| Formula | Space group | Functional | m*_DOS,h [m_0] |
|---|---|---|---|
| triclinic Ba2Gd8ErZn3O16 | P-1 | ML-r2SCAN | 3.85 |
| monoclinic Tb5Y10Te4Ru2O36 | Pm | ML-r2SCAN | 6.3 |
| cubic Ag2TaAsO6 | Fm-3m | ML-r2SCAN | 10.0 |
| S15H10BBrF2N2 | P-1 | ML-r²SCAN+rVV10 | 7.1 |
| monoclinic Rb2K3NaCl6 | C2/m | ML-r²SCAN+rVV10 | 8.9 |
| monoclinic C4H18B10N2 | C2/c | ML-r²SCAN+rVV10 | 9.4 |
| monoclinic SrHf2O5 | C2 | ML-r2SCAN | 4.3 |
| monoclinic Tc2S5F4 | P21/c | ML-r²SCAN+rVV10 | 8.4 |